Within ML-DFT (r2SCAN), Dy₃La₃Ga₈ [Immm, orthorhombic] is found to have an absorptive part ε_2 of the interband dielectric function averaged from 800 to 2500 nm of 33.1.
Within ML-DFT (r2SCAN), GaSn2Ge [I-42d] is found to have an absorptive part ε_2 of the interband dielectric function averaged from 800 to 2500 nm of 9.8.
Hf₈As₄P₃S [R-3m, rhombohedral] was studied in ML-DFT (r2SCAN), where its absorptive part ε_2 of the interband dielectric function averaged from 800 to 2500 nm equals 31.9.
LaPtSnGe [Cmcm, orthorhombic] was studied in ML-DFT (r2SCAN), where its absorptive part ε_2 of the interband dielectric function averaged from 800 to 2500 nm equals 25.2.
Zn3Si2PPd15 [P21/c] was studied in ML-DFT (r2SCAN), where its absorptive part ε_2 of the interband dielectric function averaged from 800 to 2500 nm equals 42.8.
Within ML-DFT (r2SCAN), CaAg2ZnPt [Imm2] is found to have an absorptive part ε_2 of the interband dielectric function averaged from 800 to 2500 nm of 29.1.
LaRuRhSi₂ [Cmcm, orthorhombic] was studied in ML-DFT (r2SCAN), where its absorptive part ε_2 of the interband dielectric function averaged from 800 to 2500 nm equals 23.7.
ZnPdCuGa [F-43m, cubic] was studied in ML-DFT (r2SCAN), where its absorptive part ε_2 of the interband dielectric function averaged from 800 to 2500 nm equals 5.1.
Zr₄Zn₇GaFe₄Cu₂Rh₁₄ [Pmmn, orthorhombic] was studied in ML-DFT (r2SCAN), where its absorptive part ε_2 of the interband dielectric function averaged from 800 to 2500 nm equals 36.6.
Within ML-DFT (r2SCAN), Ba₃Ag₂Zn₄ [C2/m, monoclinic] is found to have an absorptive part ε_2 of the interband dielectric function averaged from 800 to 2500 nm of 34.7.
SrScAu [P4/nmm] was studied in ML-DFT (r2SCAN), where its absorptive part ε_2 of the interband dielectric function averaged from 800 to 2500 nm equals 17.7.
Within ML-DFT (r2SCAN), ordered GaW₀.₇₅Mo₀.₂₅ [Pmmm, orthorhombic] is found to have an absorptive part ε_2 of the interband dielectric function averaged from 800 to 2500 nm of 41.7.
Within ML-DFT (r2SCAN), Ta₂V₄Co₃Rh₉ [P3, trigonal] is found to have an absorptive part ε_2 of the interband dielectric function averaged from 800 to 2500 nm of 54.6.
SrSiAs₂ [P4/nmm, tetragonal] was studied in ML-DFT (r2SCAN), where its absorptive part ε_2 of the interband dielectric function averaged from 800 to 2500 nm equals 2.7.
GaNbMoAl [P4mm, tetragonal] was studied in ML-DFT (r2SCAN), where its absorptive part ε_2 of the interband dielectric function averaged from 800 to 2500 nm equals 25.4.
Within ML-DFT (r2SCAN), Bi₅AuGa₃ [P6₃/mcm, hexagonal] is found to have an absorptive part ε_2 of the interband dielectric function averaged from 800 to 2500 nm of 71.4.